# Neural-network predictions for real and hypothetical materials (not simulated directly)

At the ML-r²SCAN with HSE06 band edges level, a N_O center in Cd2SO6H2 in C2/c (remark: further charges may be stable) shows a (0/+) charge transition level above the VBM of 0.93 eV.